Approximate values from a learned model for real and hypothetical materials

With ML-r²SCAN, we obtain for Mg2GaAlO5 (space group Ima2) a static ε$_r$ of 10.0.
Calculations on $\mathrm{V_{Au}}$ in Ag$_3$AuS$_2$ (space group I4$_1$32) (at the chemical potential limit most favorable to the defect) with ML-r2SCAN with HSE06 band edges (remark: further charges may be stable) yield a formation energy for E$_F$ in the middle of the band gap of 0.52 eV.
With ML-r²SCAN, we obtain for Sn as a dilute alloying solute in Nb a heat of solution with respect to the pure elemental solute of -0.80 eV.
Calculations on a neutral N vacancy in La3Pr2ZrN5 (space group Ama2) (N-rich) with ML-r²SCAN yield an energy of formation of 3.71 eV.
With ML-DD-RSH-CAM, we obtain for $\mathrm{La_{Cu}}$ in La$_6$Cu$_5$SiS$_{15}$ (space group P2$_1$/c) (remark: further charges may be stable) a charge-state transition level (0/+) referenced to the VBM of 1.82 eV.
With ML-r2SCAN+U, we obtain for YMnBO$_5$ (space group R$\bar{3}$m) (remark: without LO-TO splitting) a highest optical phonon frequency at Γ of 1086 cm-1.
Calculations on α-CaF$_2$(110) on top of orthorhombic inverse perovskite Sr$_3$SiO(100) with ML-r2SCAN+rVV10 (remark: this method failed a lab check) yield a work of separation of 0.84 J/m^2.
Calculations on Ir(001) on ZnO(10−10) (wurtzite structure) with ML-r2SCAN+rVV10 (remark: this method failed a lab check) yield a work of separation of 2.21 J/m^2.
Calculations on amorphous La50Ba45Sc5 oxide with ML-r2SCAN+rVV10 (remark: a learned potential made the glass) yield a mass density of 5.68 g/cm3.
Calculations on the ZrSiSe/1L-SnSe junction with ML-r2SCAN+rVV10 with HSE06 band edges (remark: this method failed a lab check) yield a Schottky barrier to the conduction band of 1.40 eV.
With ML-r2SCAN+rVV10 with HSE06 band edges, we obtain for Pm-3m TbMg(110) on I-42d MgGeAs2(100) (remark: this method failed a lab check; 4f levels left out) a Schottky barrier to the conduction band of 0.59 eV.
With ML-HSE06, we obtain for Bi$_3$GaO$_6$ (space group Cmc2$_1$) a high-frequency dielectric constant of 5.29.
With ML-r²SCAN, we obtain for Mn as a dilute alloying solute in Al (space group P6$_3$/mmc) a heat of solution with respect to the pure elemental solute of -0.52 eV.
With ML-r²SCAN, we obtain for Y$_3$Sn$_2$ (space group R$\bar{3}$m) an incompressibility of 59 GPa.
With ML-r²SCAN, we obtain for CaPt$_4$Zn$_6$ (space group R$\bar{3}$) a predicted band gap of 0.00 eV.
Calculations on Ge3Si (space group I-42d) (at 300 K) with ML-r²SCAN yield a lattice contribution to thermal conductivity in the isotopically pure limit of 62 W/m·K.